{"formula": "Na2CdO2 (sodium cadmium oxide)", "sg": "C2/c", "xc": "ML-r2SCAN+U", "mean electron mass [electron masses]": 0.33}
{"formula": "Co6UO12 (cobalt uranium oxide)", "sg": "R-3", "xc": "ML-HSE", "electronic permittivity": 6.55}
{"formula": "β-Co(110) on top of cubic SrO(100)", "xc": "ML-r2SCAN+rVV10 with HSE06 band edges", "remark": "this method failed a lab check", "electron barrier [eV]": 1.55}
{"formula": "MgP2 (magnesium phosphide)", "sg": "P43212", "case": "Mg vacancy", "xc": "ML-r2SCAN with HSE06 band edges", "remark": "further charges may be stable", "transition level above valence band (0/-1) [eV]": 0.79}